Estimates for ideal, clean interfaces

the CuS2(100)/MoN(10-10) interface was studied in ML-estimated r²SCAN+rVV10, where its work of separation equals 1.37 J/m². the Co2FeAl(100)/MgH2(100) interface was studied in ML-estimated r²SCAN+rVV10 (remark: this method failed a lab check: work of separation), where its work of separation equals 2.08 J/m². the YMg(100)/CaAg(010) interface was studied in ML-estimated r²SCAN+rVV10, where its work of separation equals 1.42 J/m². Pm-3m SrHg(100) on Fm-3m Cu(111) was studied in ML-estimated r²SCAN+rVV10, where its work of separation equals 2.07 J/m². the Cu2CdSnTe4(001)/BaO2(001) interface was studied in ML-estimated r²SCAN+rVV10, where its work of separation equals 0.38 J/m². Within ML-estimated r²SCAN+rVV10, the LaCuO2(01-12)/SrSe(100) interface is found to have a work of separation of 0.61 J/m². the LaPt2(111)/AlInN2(010) [wurtzite (10-10)] interface was studied in ML-estimated r²SCAN+rVV10 (remark: this method failed a lab check: work of separation), where its work of separation equals 2.93 J/m². Within ML-estimated r²SCAN+rVV10, Cmcm YGe(111) on Fm-3m Al(111) is found to have a work of separation of 1.65 J/m².